Estimates for ideal, clean interfaces

Compound; Theory; Work of separation [J/m²]
P4/mmm MnGa(001) on Pnnm CuSe2(101); ML-predicted r2SCAN+rVV10; 3.01
trigonal IrGe₄(101̄1)/face-centered cubic Au(110) stack; ML-predicted r2SCAN+rVV10; 1.98